C4H8AsOMnS2 [P-1] was studied in ML-r2SCAN+rVV10, where its CBM effective mass equals 6.0 mₑ.

AsNiO$_{5}$V [C2/c, #15] was studied in ML-r2SCAN+U, where its CBM effective mass equals 2.9 mₑ.

Within ML-r2SCAN+rVV10, As$_{3}$F$_{15}$K$_{2}$Tl$_{4}$ [Cmcm, #63] is found to have a CBM effective mass of 1.15 mₑ.

Within ML-r2SCAN, Sr2CrAmO6 [P21/c] is found to have a CBM effective mass of 4.0 mₑ.

Within ML-r2SCAN+rVV10, Cs4KRbAc2Cl12 [Pc] is found to have a CBM effective mass of 0.50 mₑ.

barium orthogermanate (Ba$_{2}$GeO$_{4}$) [Fd-3m, #227] was studied in ML-HSE06 with spin-orbit coupling where it matters, over all directions, where its CBM effective mass equals 0.39 mₑ.

Within ML-r2SCAN+U, hafnium oxysulfate (HfO(SO$_{4}$)) [Pnma, #62] is found to have a CBM effective mass of 1.27 mₑ.

La$_{5}$O$_{10}$Rb$_{3}$Zn [P2$_{1}$/c, #14] was studied in ML-r2SCAN, where its CBM effective mass equals 0.91 mₑ.

AtFr$_{3}$O$_{7}$Sr$_{3}$ [Cc, #9] was studied in ML-r2SCAN+rVV10, where its CBM effective mass equals 0.99 mₑ.

Within ML-r2SCAN, Sm3AuSeS7 [P63] is found to have a CBM effective mass of 0.79 mₑ.

BiMoO$_{6}$Sc [P-31c, #163] was studied in ML-r2SCAN, where its CBM effective mass equals 0.84 mₑ.

Within ML-r2SCAN+rVV10, AuBi$_{3}$Na$_{6}$Sb$_{2}$Se$_{12}$ [Cc, #9] is found to have a CBM effective mass of 0.54 mₑ.